ML-r2SCAN+rVV10 with HSE06 band edges gives monolayer GaTe on Pb(110) (remark: this method failed a lab check) an n-type Schottky barrier height of 0.43 eV.

ML-DFT-r2SCAN gives a dilute Si solute in Sn (space group I41/amd) a solution energy referenced to the solute's elemental chemical potential of 0.95 eV.

ML-HSE06 with spin–orbit coupling predicts that the interface of In0.25Ga0.75As0.75Sb0.25 with InAsP (56.25% P), coherently strained to (110)-oriented GaAs (remark: this method failed a lab check) has a valence-band offset (first layer minus the second layer) of 0.42 eV.

ML-DFT-r2SCAN gives amorphous YScBOxNy (Y:Sc:B = 36:35:29, O:N = 68:32) (remark: a learned potential made the glass) a total dielectric constant (electronic + ionic) of 17.1.

ML-DFT-r2SCAN predicts that Cs2NaN3H6 (space group P4_2/m, #84) has an average electron effective mass of 0.44 m0.

an ML model of a dielectric-dependent hybrid with spin–orbit coupling predicts that the interface of β-Al1.5In0.25Ga0.25O3 with β-(Al0.375Ga0.625)2O3, coherently strained to (001)-oriented β-Al1.25Ga0.75O3 (remark: this method failed a lab check) has a valence-band offset (first layer minus the second layer) of -0.17 eV.

ML-DFT-r2SCAN predicts that a (114)-oriented surface of Zn8ZrGe3Si4P16 (space group I-4, #82) has a specific surface energy of 0.97 J m⁻².

ML-DFT-HSE06 predicts that the (100) surface of ZnF2 (space group P42/mnm) (from the bulk band edges) has an E_vac − E_VBM of 10.40 eV.

ML-RPBE gives a (001)-oriented surface of PdY3 (space group Cmcm, #63) a DFT-RPBE adsorption energy E_ads of O of -3.54 eV.

ML-DFT-r2SCAN predicts that a (10-11)-oriented surface of ZrBa4Te6 (space group R-3c, #167) has a specific surface energy of 0.44 J m⁻².

ML-r2SCAN+U+rVV10 predicts that CaMg7Ni2O10 (space group C2/m) has an enthalpy of formation of -2.69 eV atom⁻¹.

ML-DFT-r2SCAN predicts that Sc2AuZn (space group P4/mmm) has a bulk modulus B of 99 GPa.

ML-r2SCAN+rVV10 gives BeV5ZnSe4S6 (space group Cm) a κ_L (avg., isotopically pure, 300 K, r2SCAN-BTE) of 8.2 W/m·K.

ML-r2SCAN+rVV10 gives a Sb(01-12) contact to single-layer BiOCl an ideal work of separation (unrelaxed) of 0.26 J m⁻².

ML-DFT-r2SCAN gives Ti5MgB4N4 (space group R-3m, #166) an enthalpy of formation of -1.47 eV atom⁻¹.

ML-r2SCAN+rVV10 predicts that K2Rb2H2IBrO2 (space group P21/m) has an average electron effective mass of 0.42 m0.